Estimated by a model fitted to DFT

## ferroelectric orthorhombic hafnium oxide, B_{Hf}-P_{Hf}
ML-predicted HSE06 results
binding energy (positive if they attract) (B_Hf(-1) + P_Hf(+1) → B_Hf–P_Hf(0)): 1.05 eV

## α-quartz silica, S_{O}-Fᵢ
surrogate HSE06 results
binding energy (positive if they attract) (between neutral defects): 1.96 eV